Throughout this document, values are a machine-learned model's estimates of what the named functional would produce, not calculations or measurements. Some random noise has been added.

Next is substitutional Ru as a nearest neighbour of one B atom in an interstitial position in silicon, where ML-estimated HSE06 puts the neutral binding energy (referenced to the two isolated neutral defects, positive if pairing is favoured) at 2.1 eV.
For the Mn adatom with Ti on the Te sublattice as its nearest neighbour in monolayer MoTe2, we find the ML-estimated HSE06 neutral binding energy (referenced to the two isolated neutral defects, positive if pairing is favoured) to be 1.8 eV.
Turning to La(001) deposited over Mn impurities at 1.1e15 cm⁻² on B-ended aluminium diboride-type TiB2(0001) (remark: not checked against measurements), the ML-estimated r2SCAN interfacial work of separation amounts to 3.2 J/m².
For reference, the ML-estimated r2SCAN+rVV10 work of separation after relaxation for Sb(0001) in contact with NiSi(011) (MnP structure) across an interface containing 1.3e15 atoms/cm² of B (remark: this method has passed no lab check, and failed one on pairs that react) is 0.80 J/m².
In the ML-estimated HSE06 description of the 1NN complex of the Li_Hf substitutional defect with the O monovacancy in polar orthorhombic HfO2, the pair dissociation energy (energy needed to split the neutral pair into isolated neutral defects) is 6.5 eV.
At the ML-estimated HSE06 level, the defect-defect binding energy for a single P atom replacing O as a nearest neighbour of Mn occupying one Si site in hafnon, HfSiO4 (remark: all defects neutral) is 3.2 eV.
For H at a site normally held by O paired with the Sr-on-Al substitution at nearest-neighbour distance in α-Al2O3, the ML-estimated HSE06 pair binding energy (energy of the isolated neutral defects minus that of the neutral pair) is 2.7 eV.
If ML-estimated HSE06 is used for the dopant-decorated vacancy P4V in germanium with one Al atom in an interstitial position attached (remark: all defects neutral), the resulting interstitial trapping energy is about 4.58 eV.
Entry for the Sn(100)/Nb2O5(111) (B-type pentoxide structure) stack with 0.80 ML of Mg between the layers (remark: this method failed a lab check: a work of adhesion's change between two substrates): ML-estimated r2SCAN+rVV10 relaxed work of separation (impurity left on the energetically preferred surface) = 1.7 J/m².
This section concerns Ni on the Si sublattice with substitutional Mg on the Si site as its nearest neighbour in 4H-SiC, whose pairing energy (isolated neutral defects minus neutral pair, positive if bound) in ML-estimated HSE06 is 0.69 eV.
In ML-estimated HSE06, the neutral complex binding energy associated with a vacant O site and the Cl-on-O substitution in adjacent positions in the hafnon, HfSiO4 lattice is 1.5 eV.
What does ML-estimated r2SCAN+rVV10 give for the work of separation (relaxed, with the impurity staying on whichever surface gives the lower energy) of a film of Ag(111) on MoB(112) (α-MoB structure) with 7.8e14 Cl atoms per square centimetre at the interface (remark: this method has passed no lab check, and failed one on pairs that react)? 0.6 J/m².
For a single Cr interstitial and Ba at a site normally held by Ga in adjacent positions in the zinc-blende GaSb lattice, the ML-estimated HSE06 neutral-pair binding energy (positive when the pair is more stable than its separate neutral parts) is 1.9 eV.
